Surrogate-model predictions for real and hypothetical materials:

We ran ML-r²SCAN+rVV10 with HSE06 band edges on P63/mmc La(0001) on I4/m Ba2CaWO6(110) (remark: this method failed a lab check) and found that its Schottky barrier height for electrons is 0.21 eV.